Approximate values: calculated results with some random noise added.

The approximate HSE06 data give the association energy (neutral defects, positive means attraction) for the H-Ti pair (Hᵢ–Ti_{Mo}) in 2H-molybdenum disulfide (P6₃/mmc, #194) as 1.8 eV.
What does approximate HSE06 give for the metastable Ec − ε(-1/-2) of the vacancy-Mg pair (V_{Ga}–Mg_{Zn}) in InGaZnO₄ (IGZO) (P2/m, #10, ordered alloy)? about 1.9 eV.
Method: approximate r²SCAN; property: three-dimensional migration energy; structure: As migration by the interstitial mechanism in CdTe (F-43m, zinc-blende, charge -1); value: about 0.06 eV.
The entry for the Zr-C pair (Zr_{In}–C_{O}) in c-indium oxide (remark: C_O–Zr_In(+7) may not be converged) records the approximate HSE06 metastable ε(+7/+6) − Ev as 1.81 eV.
Turning to the vacancy-Sc pair (V_{O}–Sc_{Mg}) in MgO (magnesium oxide) (Fm-3m, #225), the approximate HSE06 ε(+3/+2) − Ev amounts to 1.54 eV.
If approximate r²SCAN is used for vacancy-mediated B diffusion on the C sublattice in C (carbon) (Fd-3m, #227, diamond-cubic, 2- charge state, unpaired electrons: 1), the resulting highest solute-jump saddle-point energy Esp is about 1.35 eV.
In the approximate PBE0 description of interstitial H next to interstitial H in CaF2 (Fm-3m), the ε(0/-2) − Ev is about 8.25 eV.
With exchange and correlation described by approximate r²SCAN, the vacancy formation energy E_f for vacancy-mediated Zr diffusion on the Cu sublattice in Cu (copper) (Fm-3m, #225, fcc) is about 1.6 eV.
If approximate HSE06 is used for Cr interstitial migration in SnO (tin monoxide) (P4/nmm, #129, tetragonal, 1+ charge state, unpaired electrons: 3) (remark: If the spin changes on the way, to 5 unpaired electrons, the barrier in r2SCAN could be as low as 1.24 eV; If the spin changes on the way, to 5 unpaired electrons, the barrier in HSE06 could be as low as 1.06 eV), the resulting energy barrier for migration within the (0 0 1) plane is 1.69 eV.
